Estimates, from a fitted model

# ML-estimated refractive index; ML-estimated bandgap [eV]; ML-estimated modulus of rigidity [GPa]; ML-estimated high-frequency dielectric constant
Zn2HgSe3 = 2.71 1.21 22.8 7.3
KNa3TeP2Se6 = 2.30 2.14 8.6 4.92
Cs2PtF4 = 1.56 3.00 9.6 2.32
Sr3Ga2Ge3O12 (Ia-3d) = 1.82 4.73 72 3.32
AsH3 = 1.86 5.30 4.29 3.41
Na3MgSi2ClO6 = 1.53 6.33 31.6 2.29
Ag3SbSe3 = 3.37 1.61 6.8 9.8
SrSm2Tc2Sb2O13 = 2.13 1.94 36.9 4.76
cubic Yb2CrTeO7 (Fd-3m, no. 227) = 2.09 2.76 81 4.34
MoO(BrO3)2 = 2.06 3.33 14.1 4.20
BrHgMnTe = 2.66 2.03 10.2 6.7
PdMnF6 = 1.86 2.02 23.6 3.46
Na4Co2CuSbF15 = 1.40 3.57 22.0 1.96
LiAg(CN)2 = 1.66 4.07 9.2 2.94
NaGd(WO4)2 = 2.02 4.57 39.3 4.11
SrSiP2O8 = 1.62 7.92 60 2.72